Estimates, from a fitted model

# ML-estimated lattice constant c [angstroms]; ML-estimated formation energy [eV/atom]; ML-estimated highest optical mode frequency [cm^-1]; ML-estimated shear modulus [gigapascals]
Ta2CS1.88O0.12 (space group No. 164), 13.0, -1.1, 691, 50
CsLiS (space group P4/nmm), 7.6, -1.4, 372, 14
Na5.5Li0.5MnSe4 (space group P63mc), 7.3, -1.2, 300, 14
Ba2 O1 S1 (space group No. 129), 8.8, -2.6, 355, 25
Bi4 La9 O24 Rb1 (space group No. 87), 10.3, -2.8, 662, 51
C2 P1 (space group No. 194), 7.3, 0.37, 1488, 35
Ag1 Mn1 Sb1 (space group No. 129), 7.2, -0.08, 181, 21
Sr1.98Pb0.02TlCuO5.24 (space group P4/mmm), 10.2, -1.8, 635, 45
Pr1.4Er0.6O3 (space group No. 164), 8.0, -3.8, 557, 54
Ag1 Pb3 Sm5 (space group No. 193), 6.9, -0.68, 156, 29
Er0.4Dy0.6Fe10V2 (space group I4/mmm), 5.6, -0.06, 352, 71
Ce1 In1 O1 Se2 (space group No. 129), 13.7, -2.0, 417, 28
Ti0.05C0.95O2 (space group P3121), 8.3, -1.5, 1894, 13
Cd0.99Au0.01 (space group No. 194), 6.4, -0.03, 107, 22
Ho5Sn3B (space group P63/mcm), 6.4, -0.78, 375, 51
Be1 Ge1 Sb2 (space group No. 122), 11.3, 0.00, 498, 37
Mn2 Pt2 Sm1 (space group No. 129), 7.7, -0.73, 238, 43
layered double perovskite Cs4MnBi2Cl12, 18.1, -1.7, 294, 9
Ag3 Br1 Cr1 O4 (space group No. 129), 6.8, -0.9, 798, 12
Ni(GaC)2 (space group P-3m1), 9.6, 0.06, 931, 64
Gd0.82Tb0.18PtFe (space group No. 189), 6.5, -0.71, 237, 43
Au1 Ho1 P1 (space group No. 186), 7.9, -1.0, 276, 48
As2 Co2 Y1 (space group No. 139), 9.9, -0.76, 292, 62
Li1 Pr1 Te4 (space group No. 125), 7.6, -1.1, 244, 21